To the reader: each result here is what a machine-learned model estimates the named functional would give, not a calculation or measurement. Some random noise has been added.

The estimated r2SCAN prediction for the dopant segregation energy (best interface site relative to the semiconductor interior, negative if the interface is preferred) of the Hf<sub>5</sub>Ga<sub>3</sub> (relaxed from COD 1523286)/SiGe(110) interface with an extra S atom between lattice sites (remark: an idealized interface) is about -2.1 eV.
Modelling an extra Fe atom between lattice sites at the junction of PdGe (MnP type) and Si(100) (remark: an idealized interface) with estimated r2SCAN, one finds that the interfacial segregation energy (energy at the preferred interface site, taking the semiconductor interior as zero) is -1.8 eV.
The value we adopt for the estimated HSE06 binding energy (positive if they attract) (between neutral defects) of the ruthenium-nickel pair (Ru_i–Ni_i) in Si is 1.1 eV.
The estimated HSE06 trap binding energy (last interstitial only, all species neutral, positive if trapped) for germanium containing an extra N atom between lattice sites attached to a vacancy with three Zn on neighbouring lattice sites is about 3.9 eV.
The relaxed adhesion energy (work per area to split the interface, minimized over which surface keeps the impurity) that estimated r2SCAN+rVV10 assigns to the Cr(110)/MgO(110) junction incorporating 8.0e14 N atoms per square centimetre (remark: this method failed a lab check: a work of adhesion's change between two substrates) is 1.6 J m-2.
Here the work of separation (relaxed, with the impurity staying on whichever surface gives the lower energy) for Sn(100)/β-silicon nitride-structured Si<sub>3</sub>N<sub>4</sub>(0001) with 5.3e14 C atoms per square centimetre between film and substrate (remark: this method failed its lab check) is given by estimated r2SCAN+rVV10 as about 1.1 J m-2.
For the binding energy of the added interstitial for a single Fe interstitial held at a cluster of one B substituted next to a vacancy in diamond cubic Si (remark: all defects neutral), the estimated HSE06 value is 4.48 eV.
Estimated r2SCAN+rVV10 predicts the work of adhesion (energy per area to part the interface into relaxed surfaces, leaving the impurity where the energy is lower) for the interface between Sb(0001) and CaF<sub>2</sub>(111) containing O impurities at 5.2e14 cm⁻² (remark: this method failed a lab check: a work of adhesion's change between two substrates) to be 0.38 J m-2.
Based on estimated HSE06, the binding energy (positive if they attract) (between neutral defects) for the (Li(Si)–Pt(Si)) defect complex in Si (silicon) is estimated at 1.3 eV.
The short answer is that the estimated r2SCAN best-site segregation energy for one Be atom in place of a host Ge atom at the interface of Ge(100) with an overlayer of PdCu (remark: an idealized interface) is -0.7 eV.
As for a layer of Mo(110) on a substrate of Ti-terminated PbTiO<sub>3</sub>(100) with C at a dose of 9.2e14 cm^-2 sandwiched between them (remark: this method failed a lab check: a work of adhesion's change between two substrates), the work of separation after relaxation with estimated r2SCAN+rVV10 comes out at about 0.55 J m-2.
In the case of Au(111) bonded to O-terminated PtCoO<sub>2</sub>(0001) with Cl at an areal density of 8.3 nm^-2 in between (remark: not checked against measurements), the relaxed separation work (lower of the values for leaving the impurity on the film or on the substrate) from estimated r2SCAN is 0.1 J m-2.
At the estimated HSE06 level, the binding energy (positive if they attract) (between neutral defects) for a nearest-neighbor C_i–H_Ge pair in Ge (germanium) is 3.5 eV.
Estimated HSE06 puts the association energy for neutral pair from neutral constituents (positive = bound) for calcium incorporated on the lanthanum sublattice neighboring copper incorporated on the lanthanum sublattice (Ca$_{La}$–Cu$_{La}$) in hexagonal lanthanum(III) oxide at -0.2 eV.
Turning to the Al(111)/MoSi<sub>2</sub>(101) interface after the addition of O impurities at 3.7e14 cm⁻² (remark: this method has passed no lab check, and failed one on pairs that react), the estimated r2SCAN+rVV10 relaxed separation work (lower of the values for leaving the impurity on the film or on the substrate) amounts to 2.42 J m-2.
With exchange and correlation described by estimated HSE06, the E$_{bind}$ (neutral pair from neutral constituents, energy released on pairing) for O on the Si site complexed with interstitial Co (O$_{Si}$–Co$_{i}$) in zincblende GeSi (F$\bar{4}$3m, cubic, an ordered alloy) is about 1.58 eV.
We consider Se at a site normally held by Si at the interface that Si(110) forms with Zn (hcp) (remark: an idealized interface), for which the estimated r2SCAN bulk-to-interface segregation energy is -2.3 eV.
